Machine-learning estimates for real and hypothetical materials:

Cu6TaNbSe8 [F-43m], Ti on Nb's site; ML-HSE (remark: further charges may be stable); acceptor level (0/-) above E_v 0.24 eV
Ba2InGaO5 [Imma, No. 74], N-for-O substitution (N_{O}); ML-HSE (remark: further charges may be stable); acceptor level (0/-) above E_v 1.29 eV
Na2BeH4 [Pnma, No. 62], Be self-interstitial (Be_{i}); ML-r2SCAN with HSE06 band edges (remark: further charges may be stable); acceptor level (0/-) above E_v 4.92 eV
Ga5As3S3 [Pmm2, No. 25], Mg-for-Ga substitution (Mg_{Ga}); ML-DD-RSH-CAM (remark: further charges may be stable); acceptor level (0/-) above E_v 0.49 eV
Ag2CdSiSe3Te [Cm], Ag vacancy; ML-r2SCAN+rVV10 with HSE06 band edges (remark: further charges may be stable); acceptor level (0/-) above E_v 0.06 eV
Ca2Al4Si5O18 [Cccm, No. 66], antisite Al on the Si sublattice (Al_{Si}); ML-DD-RSH-CAM (remark: further charges may be stable); acceptor level (0/-) above E_v 3.50 eV
RuTe2 [Pnnm], Te vacancy; ML-HSE (remark: further charges may be stable); acceptor level (0/-) above E_v 0.50 eV
Si2Se3S [Cm], P on Si's site; ML-r2SCAN+rVV10 with HSE06 band edges (remark: further charges may be stable); acceptor level (0/-) above E_v 1.86 eV
Mg3ZnO4 [P-43m], Li on Zn's site; ML-r2SCAN with HSE06 band edges (remark: further charges may be stable); acceptor level (0/-) above E_v 1.74 eV
BaSc2Si3O10 [P21/m, No. 11], N-for-O substitution (N_{O}); ML-HSE (remark: further charges may be stable); acceptor level (0/-) above E_v 2.48 eV
zinc tin phosphide [I-42d, No. 122], Ti-for-Sn substitution (Ti_{Sn}); ML-HSE (remark: further charges may be stable); acceptor level (0/-) above E_v 1.00 eV
MgTa2Ir3Sb3 [Cc], O on Sb's site; ML-r2SCAN with HSE06 band edges (remark: further charges may be stable); acceptor level (0/-) above E_v 0.42 eV
L-Mg2NF, C-for-N substitution (C_{N}); ML-HSE (remark: further charges may be stable); acceptor level (0/-) above E_v 1.68 eV
BN [F-43m], Ga on B's site; ML-r2SCAN with HSE06 band edges (remark: further charges may be stable); acceptor level (0/-) above E_v 5.75 eV
Zr6SnO2F22 [P63mc], Si on Zr's site; ML-r2SCAN with HSE06 band edges (remark: further charges may be stable); acceptor level (0/-) above E_v 4.75 eV
Zn2SnSiAs4 [I-4, No. 82], Cr-for-Sn substitution (Cr_{Sn}); ML-HSE (remark: further charges may be stable); acceptor level (0/-) above E_v 0.49 eV
copper gallium oxide [R-3m, No. 166], C-for-O substitution (C_{O}); ML-HSE (remark: further charges may be stable); acceptor level (0/-) above E_v 1.17 eV
germania [P3121, No. 152], Sb-for-Ge substitution (Sb_{Ge}); ML-r2SCAN with HSE06 band edges (remark: further charges may be stable); acceptor level (0/-) above E_v 4.01 eV
calcium metavanadate [C2/m, No. 12], N-for-O substitution (N_{O}); ML-HSE (remark: further charges may be stable); acceptor level (0/-) above E_v 2.32 eV
Ca2TiS4 [I4/mmm, No. 139], Ti self-interstitial (Ti_{i}); ML-HSE (remark: further charges may be stable); acceptor level (0/-) above E_v 1.26 eV
KCu2NbSe4 [Ama2, No. 40], N-for-Se substitution (N_{Se}); ML-HSE (remark: further charges may be stable); acceptor level (0/-) above E_v 0.61 eV
Cu2GaBTe4 [I-4], Te on B's site; ML-r2SCAN with HSE06 band edges (remark: further charges may be stable); acceptor level (0/-) above E_v 0.66 eV
ScAlP2 [I-42d, No. 122], antisite P on the Al sublattice (P_{Al}); ML-r2SCAN with HSE06 band edges (remark: further charges may be stable); acceptor level (0/-) above E_v 2.02 eV
KInBr3 [P-3, No. 147], interstitial H atom (H_{i}); ML-r2SCAN+rVV10 with HSE06 band edges (remark: further charges may be stable); acceptor level (0/-) above E_v 2.30 eV
Ra4MgSi2N6 [Fddd, No. 70], Se-for-N substitution (Se_{N}); ML-HSE (remark: further charges may be stable); acceptor level (0/-) above E_v 2.33 eV
Y3AlO6 [Cmc21, No. 36], Rh-for-Al substitution (Rh_{Al}); ML-r2SCAN with HSE06 band edges (remark: further charges may be stable); acceptor level (0/-) above E_v 3.65 eV
MgZn3O4 [Pmn21], C on Mg's site; ML-DD-RSH-CAM (remark: further charges may be stable); acceptor level (0/-) above E_v 5.14 eV
Sr9Cu2Zn4O14 [C2/m], N on O's site; ML-DD-RSH-CAM (remark: further charges may be stable); acceptor level (0/-) above E_v 3.12 eV
Li15Pa2NbO15 [C2/m, No. 12], N-for-O substitution (N_{O}); ML-HSE (remark: further charges may be stable); acceptor level (0/-) above E_v 1.70 eV
K2S [Fm-3m], H on S's site; ML-r2SCAN with HSE06 band edges (remark: further charges may be stable); acceptor level (0/-) above E_v 3.15 eV
KLi6RuO6 [R-3m, No. 166], antisite Li on the Ru sublattice (Li_{Ru}); ML-HSE (remark: further charges may be stable); acceptor level (0/-) above E_v 1.11 eV
kotoite-type magnesium orthoborate, Ni-for-Mg substitution (Ni_{Mg}); ML-HSE (remark: further charges may be stable); acceptor level (0/-) above E_v 5.54 eV